GaN/Mg0.125Zn0.875O on GaN(0001)
functional: ML-HSE06 + SOC
remark: this method failed a lab check
conduction band offset Ec(Mg₀.₁₂₅Zn₀.₈₇₅O) − Ec(GaN): -0.2 eV

InₓAl₁₋ₓP (x = 0.3125)/AlAs₁₋ₓSbₓ (x = 0.75) heterostructure (substrate: GaAs(001))
functional: ML-HSE06 + SOC
remark: this method failed a lab check
conduction band offset Ec(AlAs₀.₂₅Sb₀.₇₅) − Ec(In₀.₃₁₂₅Al₀.₆₈₇₅P): 0.0 eV

Si₁₋ₓGeₓ (x = 0.0625)/Hg₀.₃₁₂₅Zn₀.₆₈₇₅S₀.₉₃₇₅Se₀.₀₆₂₅ heterostructure (substrate: Si₀.₇₅Ge₀.₂₅(001))
functional: ML-HSE06 + SOC
remark: this method failed a lab check
conduction band offset Ec(Hg₀.₃₁₂₅Zn₀.₆₈₇₅S₀.₉₃₇₅Se₀.₀₆₂₅) − Ec(Si₀.₉₃₇₅Ge₀.₀₆₂₅): -0.1 eV

GaAs₁₋ₓSbₓ (x = 0.375)/In₀.₄₃₇₅Ga₀.₅₆₂₅As₀.₇₅Sb₀.₂₅ heterostructure (substrate: GaSb(001))
functional: ML-HSE06 + SOC
remark: this method failed a lab check
conduction band offset Ec(In₀.₄₃₇₅Ga₀.₅₆₂₅As₀.₇₅Sb₀.₂₅) − Ec(GaAs₀.₆₂₅Sb₀.₃₇₅): -0.2 eV

MgS/AlAs0.5625P0.4375 on GaAs(001)
functional: ML-HSE06 + SOC
remark: this method failed a lab check
conduction band offset Ec(AlAs₀.₅₆₂₅P₀.₄₃₇₅) − Ec(MgS): -0.4 eV

InP/Al₀.₈₇₅Ga₀.₁₂₅As₀.₁₈₇₅Sb₀.₈₁₂₅ heterostructure (substrate: GaSb(001))
functional: ML-HSE06 + SOC
remark: this method failed a lab check
conduction band offset Ec(Al₀.₈₇₅Ga₀.₁₂₅As₀.₁₈₇₅Sb₀.₈₁₂₅) − Ec(InP): 0.9 eV

In₀.₈₁₂₅Al₀.₁₈₇₅As₀.₅P₀.₅/Al₀.₄₃₇₅Ga₀.₅₆₂₅As₀.₂₅Sb₀.₇₅ heterostructure (substrate: InP(110))
functional: ML-HSE06 + SOC
remark: this method failed a lab check
conduction band offset Ec(Al₀.₄₃₇₅Ga₀.₅₆₂₅As₀.₂₅Sb₀.₇₅) − Ec(In₀.₈₁₂₅Al₀.₁₈₇₅As₀.₅P₀.₅): 0.5 eV

Zn0.375Cd0.625Se/In0.9375Ga0.0625As0.1875P0.8125 on In0.625Al0.375As(001)
functional: ML-HSE06 + SOC
remark: this method failed a lab check
conduction band offset Ec(In₀.₉₃₇₅Ga₀.₀₆₂₅As₀.₁₈₇₅P₀.₈₁₂₅) − Ec(Zn₀.₃₇₅Cd₀.₆₂₅Se): 0.0 eV

MgₓZn₁₋ₓO (x = 0.125)/InₓAl₁₋ₓN (x = 0.3125) heterostructure (substrate: AlP(0001))
functional: ML-HSE06 + SOC
remark: this method failed a lab check
conduction band offset Ec(In₀.₃₁₂₅Al₀.₆₈₇₅N) − Ec(Mg₀.₁₂₅Zn₀.₈₇₅O): -0.1 eV

Hg0.25Zn0.75S0.125Te0.875/AlAs0.125Sb0.875 on In0.048Ga0.952As(110)
functional: ML-HSE06 + SOC
remark: this method failed a lab check
conduction band offset Ec(AlAs₀.₁₂₅Sb₀.₈₇₅) − Ec(Hg₀.₂₅Zn₀.₇₅S₀.₁₂₅Te₀.₈₇₅): -0.1 eV

GaAs₁₋ₓSbₓ (x = 0.625)/Hg₀.₁₈₇₅Zn₀.₅Cd₀.₃₁₂₅Se heterostructure (substrate: InP(001))
functional: ML-HSE06 + SOC
remark: this method failed a lab check
conduction band offset Ec(Hg₀.₁₈₇₅Zn₀.₅Cd₀.₃₁₂₅Se) − Ec(GaAs₀.₃₇₅Sb₀.₆₂₅): -0.5 eV

In₀.₃₇₅Al₀.₃₇₅Ga₀.₂₅As₀.₈₁₂₅P₀.₁₈₇₅/InₓGa₁₋ₓP (x = 0.9375) heterostructure (substrate: InAs₀.₅P₀.₅(110))
functional: ML-HSE06 + SOC
remark: this method failed a lab check
conduction band offset Ec(In₀.₉₃₇₅Ga₀.₀₆₂₅P) − Ec(In₀.₃₇₅Al₀.₃₇₅Ga₀.₂₅As₀.₈₁₂₅P₀.₁₈₇₅): -0.1 eV

AlₓGa₁₋ₓN (x = 0.625)/In₀.₁₈₇₅Al₀.₅Ga₀.₃₁₂₅N heterostructure (substrate: GaN(0001))
functional: ML-HSE06 + SOC
remark: this method failed a lab check
conduction band offset Ec(In₀.₁₈₇₅Al₀.₅Ga₀.₃₁₂₅N) − Ec(Al₀.₆₂₅Ga₀.₃₇₅N): -0.7 eV

InAs/AlAs0.25Sb0.75 on AlSb(001)
functional: ML-HSE06 + SOC
remark: this method failed a lab check
conduction band offset Ec(AlAs₀.₂₅Sb₀.₇₅) − Ec(InAs): 1.2 eV

GaAs₁₋ₓPₓ (x = 0.0625)/GaAs₁₋ₓPₓ (x = 0.3125) heterostructure (substrate: InP(001))
functional: ML-HSE06 + SOC
remark: this method failed a lab check
conduction band offset Ec(GaAs₀.₆₈₇₅P₀.₃₁₂₅) − Ec(GaAs₀.₉₃₇₅P₀.₀₆₂₅): 0.1 eV

Si0.15625Ge0.84375/Si0.59375Ge0.40625 on GaAs(001)
functional: ML-HSE06 + SOC
remark: this method failed a lab check
conduction band offset Ec(Si₀.₅₉₃₇₅Ge₀.₄₀₆₂₅) − Ec(Si₀.₁₅₆₂₅Ge₀.₈₄₃₇₅): -0.4 eV

AlₓGa₁₋ₓAs (x = 0.3125)/InAs₁₋ₓPₓ (x = 0.6875) heterostructure (substrate: GaAs(001))
functional: ML-HSE06 + SOC
remark: this method failed a lab check
conduction band offset Ec(InAs₀.₃₁₂₅P₀.₆₈₇₅) − Ec(Al₀.₃₁₂₅Ga₀.₆₈₇₅As): -0.5 eV

In0.375Al0.625As0.1875P0.8125/In0.6875Al0.0625Ga0.25As0.375P0.625 on GaAs(110)
functional: ML-HSE06 + SOC
remark: this method failed a lab check
conduction band offset Ec(In₀.₆₈₇₅Al₀.₀₆₂₅Ga₀.₂₅As₀.₃₇₅P₀.₆₂₅) − Ec(In₀.₃₇₅Al₀.₆₂₅As₀.₁₈₇₅P₀.₈₁₂₅): -0.2 eV

AlₓGa₁₋ₓSb (x = 0.5)/In₀.₃₇₅Al₀.₂₅Ga₀.₃₇₅As₀.₂₅Sb₀.₇₅ heterostructure (substrate: InAs(001))
functional: ML-HSE06 + SOC
remark: this method failed a lab check
conduction band offset Ec(In₀.₃₇₅Al₀.₂₅Ga₀.₃₇₅As₀.₂₅Sb₀.₇₅) − Ec(Al₀.₅Ga₀.₅Sb): -0.5 eV

InₓGa₁₋ₓAs (x = 0.875)/AlAs heterostructure (substrate: In₀.₁₂₅Al₀.₀₆₂₅Ga₀.₈₁₂₅As(001))
functional: ML-HSE06 + SOC
remark: this method failed a lab check
conduction band offset Ec(AlAs) − Ec(In₀.₈₇₅Ga₀.₁₂₅As): 0.8 eV

In₀.₃₁₂₅Ga₀.₆₈₇₅As₀.₀₆₂₅P₀.₉₃₇₅/GaAs₁₋ₓPₓ (x = 0.125) heterostructure (substrate: GaAs(110))
functional: ML-HSE06 + SOC
remark: this method failed a lab check
conduction band offset Ec(GaAs₀.₈₇₅P₀.₁₂₅) − Ec(In₀.₃₁₂₅Ga₀.₆₈₇₅As₀.₀₆₂₅P₀.₉₃₇₅): -0.1 eV

InₓAl₁₋ₓSb (x = 0.375)/AlSb heterostructure (substrate: InSb(001))
functional: ML-HSE06 + SOC
remark: this method failed a lab check
conduction band offset Ec(AlSb) − Ec(In₀.₃₇₅Al₀.₆₂₅Sb): 0.0 eV

In0.3125Ga0.6875Sb/In0.875Ga0.125As0.5Sb0.5 on InAs0.625Sb0.375(001)
functional: ML-HSE06 + SOC
remark: this method failed a lab check
conduction band offset Ec(In₀.₈₇₅Ga₀.₁₂₅As₀.₅Sb₀.₅) − Ec(In₀.₃₁₂₅Ga₀.₆₈₇₅Sb): -0.4 eV

In0.25Ga0.75As/In0.4375Ga0.5625As0.5625P0.4375 on GaAs(001)
functional: ML-HSE06 + SOC
remark: this method failed a lab check
conduction band offset Ec(In₀.₄₃₇₅Ga₀.₅₆₂₅As₀.₅₆₂₅P₀.₄₃₇₅) − Ec(In₀.₂₅Ga₀.₇₅As): 0.1 eV

ZnSe₁₋ₓTeₓ (x = 0.5625)/ZnS₁₋ₓSeₓ (x = 0.625) heterostructure (substrate: GaAs(001))
functional: ML-HSE06 + SOC
remark: this method failed a lab check
conduction band offset Ec(ZnS₀.₃₇₅Se₀.₆₂₅) − Ec(ZnSe₀.₄₃₇₅Te₀.₅₆₂₅): -0.3 eV

InₓAl₁₋ₓP (x = 0.25)/InₓGa₁₋ₓAs (x = 0.125) heterostructure (substrate: GaP(001))
functional: ML-HSE06 + SOC
remark: this method failed a lab check
conduction band offset Ec(In₀.₁₂₅Ga₀.₈₇₅As) − Ec(In₀.₂₅Al₀.₇₅P): 0.2 eV

In₀.₄₃₇₅Ga₀.₅₆₂₅As₀.₉₃₇₅Sb₀.₀₆₂₅/InₓAl₁₋ₓAs (x = 0.8125) heterostructure (substrate: GaAs(110))
functional: ML-HSE06 + SOC
remark: this method failed a lab check
conduction band offset Ec(In₀.₈₁₂₅Al₀.₁₈₇₅As) − Ec(In₀.₄₃₇₅Ga₀.₅₆₂₅As₀.₉₃₇₅Sb₀.₀₆₂₅): 0.0 eV

GaAs/GaAs₁₋ₓPₓ (x = 0.0625) heterostructure (substrate: GaAs(110))
functional: ML-HSE06 + SOC
remark: this method failed a lab check
conduction band offset Ec(GaAs₀.₉₃₇₅P₀.₀₆₂₅) − Ec(GaAs): 0.0 eV

Zn0.3125Cd0.6875Te/CdTe on CdTe(001)
functional: ML-HSE06 + SOC
remark: this method failed a lab check
conduction band offset Ec(CdTe) − Ec(Zn₀.₃₁₂₅Cd₀.₆₈₇₅Te): -0.1 eV

In₀.₆₂₅Ga₀.₃₇₅As₀.₆₈₇₅P₀.₃₁₂₅/InₓAl₁₋ₓAs (x = 0.3125) heterostructure (substrate: InP(110))
functional: ML-HSE06 + SOC
remark: this method failed a lab check
conduction band offset Ec(In₀.₃₁₂₅Al₀.₆₈₇₅As) − Ec(In₀.₆₂₅Ga₀.₃₇₅As₀.₆₈₇₅P₀.₃₁₂₅): 0.6 eV

ZnTe/ZnₓMg₁₋ₓSe (x = 0.3125) heterostructure (substrate: In₀.₃₇₅Al₀.₆₂₅As(001))
functional: ML-HSE06 + SOC
remark: this method failed a lab check
conduction band offset Ec(Zn₀.₃₁₂₅Mg₀.₆₈₇₅Se) − Ec(ZnTe): -0.6 eV

In0.8125Ga0.1875P/InP on In0.75Al0.25As(001)
functional: ML-HSE06 + SOC
remark: this method failed a lab check
conduction band offset Ec(InP) − Ec(In₀.₈₁₂₅Ga₀.₁₈₇₅P): 0.0 eV